# Neural-network predictions for real and hypothetical materials (not first-principles results)

When a (0 0 1)-oriented surface of monoclinic Na<sub>3</sub>SbSe<sub>2</sub>S<sub>2</sub> (C2) (from the bulk band edges) is calculated with ML-HSE06, the ionization potential (IP) is 5.39 eV.
When Ta3Co4Zn (P4/mmm) is calculated with ML-r2SCAN, the bulk resistivity at room temperature is 41.6 μΩ-cm.